Rough figures, taken from calculations and perturbed at random.

Note on the IrW/HfO$_{2}$ interface (remark: a learned potential made the glass): unrelaxed work of separation with approximate DFT-r2SCAN is about 3.50 J/m².
In approximate DFT-HSE06, the binding energy (positive if they attract) (Ga_Hf(-1) + v_O(-1) → Ga_Hf–v_O(-2)) associated with Ga on Hf's site next to a vacancy of O in HfZrO4 (Pc, an ordered alloy) is 1.18 eV.
With exchange and correlation described by approximate DFT-r2SCAN, the upper bound on the migration barrier (in all three dimensions) for migration of the indium interstitial in tin monoxide (P4/nmm, tetragonal, tetragonal, +1 charge state) is 1.1 eV.
According to approximate PBE0, the binding energy (positive if they attract) (N_O(-1) + Li_i(-1) → N_O–Li_i(-2)) for N on O's site next to interstitial Li in monoclinic HfO2 (P21/c) (remark: some electrons of N_O–Li_i(-2) may be the host's own; some electrons of Li_i(-1) may be the host's own) equals about 0.17 eV.
In this work, the electron barrier for Sc(0001) on top of scheelite-type CaMoO$_{4}$(112) (remark: the interface didn't stay intact) at the approximate r2SCAN+rVV10 with HSE06 band edges level is about 0.1 eV.
Density functional theory with approximate DFT-r2SCAN puts the segregation energy (from the interior of GaAs) for S in place of As or P at the interface of In0.5Ga0.5P on GaAs(001) (1.56×10¹⁴ per cm²) at -0.2 eV.
Applied to Cd in place of Ga or In at the interface of In0.25Ga0.75N on GaN(0001) (2.85×10¹⁴ per cm²) (remark: a nearly equal site gives another shift), approximate DFT-HSE06 gives the segregation energy (from the interior of GaN) as about -0.3 eV.
With the approximate DFT-HSE06 functional, the migration barrier (in all three dimensions) for migration of the germanium interstitial in gallium phosphide (F$\bar{4}$3m, cubic, zinc-blende, neutral) works out to about 1.40 eV.
For the segregation energy per defect for the copper Σ5(310) boundary with an interstitial phosphorus impurity at site #1, the approximate DFT-r2SCAN value is about -0.1 eV.
For a complex of antimony at a substitutional site and antimony at a substitutional site in silicon-I, the binding energy (positive if they attract) (between neutral defects) at the approximate DFT-HSE06 level of theory is 0.01 eV.
For Cl as an interstitial at the interface of Ge on Si0.25Ge0.75(001) (0.79×10¹⁴ per cm²) (remark: another sort of site lies lower; the alloy is an ordered stand-in), approximate DFT-r2SCAN gives the segregation energy (from the interior of Ge) as -0.2 eV.
Going by approximate r2SCAN (VASP, unrelaxed, cells: 2, k points: 3, spin: False), the segregation energy from the bulk for As_Si at the a-Co$_{0.50}$Si$_{0.50}$/Si contact (plane 4, site 1, 4 Si neighbours, sample 1) should be about -0.8 eV.
